These calculated values have been blurred a little, so none is exact

Within approximate HSE06, Ga on Al's site next to a vacancy of N in wurtzite AlN in P63mc is found to have a transition level above valence band (0/-1) of 4.63 eV.

A vacancy of Si next to interstitial O in beta-Si3N4 was studied in approximate HSE06 (remark: v_Si–O_i(-4) may not be converged; the host may rearrange around v_Si–O_i(-5); v_Si–O_i(-5) may not be converged; v_Si–O_i can rearrange into a lower defect), where its ε(-4/-5) − E_V equals 4.12 eV.

Within approximate HSE06, interstitial N next to interstitial N in 4H-SiC in P63mc (remark: the host may rearrange around N_i–N_i(+2)) is found to have a +2/0 thermodynamic level (from VBM) of 2 eV.

The Ga_Si-Mg_Si complex in α-quartz SiO2 in P3221 was studied in approximate HSE06 (remark: Ga_Si–Mg_Si(-3) may not be converged), where its location of ε(-2/-3) above the valence band edge equals 5.12 eV.

Ti on Hf's site next to a vacancy of Hf in polar orthorhombic HfO2 was studied in approximate HSE06 (remark: the host may rearrange around Ti_Hf–v_Hf(0); the host may rearrange around Ti_Hf–v_Hf(-1); Ti_Hf–v_Hf can rearrange into a lower defect), where its transition level above valence band (0/-1) equals 2.35 eV.

A vacant Si site beside P replacing a Si atom in zinc-blende SiGe (an ordered alloy) was studied in approximate HSE06 (remark: P_Si–v_Si(+1) can rearrange into a lower defect; P_Si–v_Si can rearrange into a lower defect), where its energy of the +1/0 transition above the valence band top equals 0.28 eV.

Within approximate HSE06, As on the Ge site in rutile GeO2 in P42/mnm is found to have a transition level above valence band (+1/-1) of 2.93 eV.

La on Hf's site next to N on O's site in zircon-type HfSiO4 was studied in approximate HSE06 (remark: La_Hf–N_O(+1) has rearranged away from the named sites; the host may rearrange around La_Hf–N_O(+1); the host may rearrange around La_Hf–N_O(+3)), where its transition level above valence band (+3/+1) equals 1.49 eV.